These calculated values have been blurred a little, so none is exact.

The approximate HSE functional places the binding energy (positive if they attract) (between neutral defects) for a defect pair of a Mg substitutional on Zn and a Na substitutional on Zn in B4 ZnO (remark: a level of Mg_Zn–Na_Zn(0) may be missing; a level of Na_Zn may be missing) at -0.20 eV.
The approximate HSE result for the binding energy (positive if they attract) (between neutral defects) of a defect pair of a P substitutional on Si and a vanadium substitutional on Si in 4H-SiC is 1.66 eV.
In approximate HSE, the binding energy (positive if they attract) (between neutral defects) associated with a defect pair of an Y substitutional on Zr and an Y substitutional on Zr in monoclinic ZrO2 (P21/c) is 1.15 eV.
The approximate HSE value of the binding energy (positive if they attract) (between neutral defects) for interstitial C next to interstitial N in diamond cubic Si (Fd-3m) is about 3.40 eV.
For Si on Al's site next to Te on As's site in zinc-blende AlAs (F-43m), the binding energy (positive if they attract) (between neutral defects) expected from approximate HSE is 1.0 eV.
Based on approximate HSE, the binding energy (positive if they attract) (between neutral defects) for a defect pair of a Mg substitutional on Si and a Si antisite on the N site in β-Si3N4 (P63/m) is estimated at 6.42 eV.
For the binding energy (positive if they attract) (between neutral defects) for a defect pair of a C substitutional on O and a Ca substitutional on Zr in monoclinic ZrO2 (remark: the host may rearrange around Ca_Zr(0)), the approximate HSE value is 4.93 eV.
According to approximate HSE, the binding energy (positive if they attract) (between neutral defects) for a defect pair of a Ga substitutional on Si and interstitial O in 4H-SiC equals about 1.7 eV.
With the approximate HSE functional, the binding energy (positive if they attract) (between neutral defects) for a defect pair of a Mn substitutional on Ga and interstitial F in wurtzite GaN (P63mc) (remark: Mn_Ga–F_i can rearrange into a lower defect; F_i can rearrange into a lower defect) works out to 0.8 eV.
[approximate HSE] The binding energy (positive if they attract) (between neutral defects) for a defect pair of a Ca substitutional on Zr and a Ta substitutional on Zr in baddeleyite (ZrO2) (remark: the host may rearrange around Ca_Zr(0)) is 3.26 eV.
Question: For a defect pair of a Mg substitutional on In and a S substitutional on P in zinc-blende InP (F-43m), what is the binding energy (positive if they attract) (between neutral defects) in approximate HSE? Answer: about 1.50 eV.
